P6_3/mmc Ti2AlC(0001)/Fd-3m Si(100) junction, fit 2 by ML-r2SCAN+rVV10 (remark: this method failed a lab check) => work of separation (WoS) 3.83 J/m2
P-3m1 Ta2C(0001)/P4/nmm BiOCl(001) junction, fit 2 by ML-r2SCAN+rVV10 (remark: this method failed a lab check) => work of separation (WoS) 1.12 J/m2
Fm-3m Mg2Sn(110)/Imma Zn2SnO4(100) [spinel (110)] junction by ML-r2SCAN+rVV10 (remark: this method failed a lab check) => work of separation (WoS) 2.00 J/m2
F-43m CdSe(110) on I-42d CuBS2(110) by ML-r2SCAN+rVV10 (remark: this method failed a lab check) => work of separation (WoS) 0.26 J/m2
P-3m1 SrZn2As2(10-11)/P-4m2 InGaSb2(100) [zincblende (110)] junction by ML-r2SCAN+rVV10 (remark: this method failed a lab check) => work of separation (WoS) 0.44 J/m2
P63/mmc MoSe2(0001) on Pm-3m BaNbO3(111) by ML-r2SCAN+rVV10 (remark: this method failed a lab check) => work of separation (WoS) 1.51 J/m2
Im-3 IrP3(110)/I4/mmm CsAuCl3(112) junction by ML-r2SCAN+rVV10 (remark: this method failed a lab check) => work of separation (WoS) 1.23 J/m2
P-3m1 Cs2PtC2(10-10)/Cmc2_1 Si2N2O(110) junction by ML-r2SCAN+rVV10 (remark: this method failed a lab check) => work of separation (WoS) 0.88 J/m2